A machine-learned model estimated all of the following values to approximate the stated functional; they are not calculations or measurements. Some random noise has been added.

For the cobalt(0001)/scandium phosphate (100) interface after the addition of 10.5 atoms/nm² of S (remark: this method failed a lab check: a work of adhesion's change between two substrates), ML-r2SCAN+rVV10 gives the relaxed adhesion energy (work per area to split the interface, minimized over which surface keeps the impurity) as 0.5 J/m^2.
Here the work of separation for molybdenum monocarbide (10-11) covered first with F at a dose of 1.4e15 cm^-2 and then with indium(101) (remark: this method has passed no lab check, and failed one on pairs that react) is given by ML-r2SCAN+rVV10 as 1.7 J/m^2.
At the ML-r2SCAN level, the work of separation (relaxed separated slabs minus the joined interface, per unit area, with the impurity on its preferred side) for rhodium(001) deposited over 8.9 atoms/nm² of Cl on calcium fluoride (111) (remark: not checked against measurements) is 0.2 J/m^2.
[ML-r2SCAN+rVV10] The relaxed separation energy per unit area for the zirconium(0001)/Ti-terminated titanium diboride (0001) interface after the addition of Si at 11.7 atoms per nm² (remark: this method has passed no lab check, and failed one on pairs that react) is about 4.8 J/m^2.
With the ML-r2SCAN+rVV10 functional, the separation energy per unit area (after relaxation, impurity kept on the side that minimizes the energy) for the interface between indium(101) and baddeleyite-type zirconia(111) containing 6.1e14 atoms/cm² of F (remark: this method failed a lab check: a work of adhesion's change between two substrates) works out to about 1.5 J/m^2.
Evaluating the relaxed work of adhesion for the sodium(110)/N-terminated ε-TaN-type tantalum nitride (11-21) junction incorporating 9.5 atoms/nm² of B (remark: this method has passed no lab check, and failed one on pairs that react) with ML-r2SCAN+rVV10 gives 1.6 J/m^2.
The work of separation for the platinum(001)/rutile-type titanium dioxide (100) boundary decorated with 1.2e15 O atoms per square centimetre (remark: this method failed a lab check: a work of adhesion's change between two substrates), according to ML-r2SCAN+rVV10, is 0.31 J/m^2.
The short answer is that the ML-r2SCAN relaxed film-substrate work of separation for the cadmium(0001)/V-terminated SrVO3(001) boundary decorated with Cl at a dose of 1.2e15 cm^-2 (remark: not checked against measurements) is 0.7 J/m^2.
System: tetragonal zirconia-type hafnium oxide (101) coated with rhenium(0001), with O at 11.1 atoms per nm² at the boundary (remark: not checked against measurements); functional: ML-r2SCAN; interfacial work of separation (both surfaces relaxed, impurity retained by the one that binds it more strongly): 1.0 J/m^2.
Entry for barium(110)/magnesium silicon nitride (100) with O at a dose of 3.1e14 cm^-2 between film and substrate (remark: not checked against measurements): ML-r2SCAN relaxed separation energy per unit area = 0.87 J/m^2.
